Machine-learning estimates, not calculations

We ran ML-HSE06 on Fe on Hf's site next to In on Si's site in HfSiO4 (space group I41/amd) and found that its binding energy (positive if they attract) (Fe_Hf(0) + In_Si(-1) → Fe_Hf–In_Si(-1)) is 0.55 eV.
When the $\mathrm{Fe_{Zr}}$-$\mathrm{Sn_{Zr}}$ complex in ZrSiO$_4$ (space group I4$_1$/amd) is calculated with estimated HSE06, the binding energy (positive if they attract) (Fe_Zr(+1) + Sn_Zr(0) → Fe_Zr–Sn_Zr(+1)) is -0.05 eV.